Machine-learning estimates for materials that may not exist (not simulated directly):

Calculations on the a-HfO2/largely disordered Al3Ir interface, with 7 interfacial O atoms per nm² with ML-r²SCAN (remark: a learned potential made the glass) yield an unrelaxed work of adhesion of 3.4 J/m².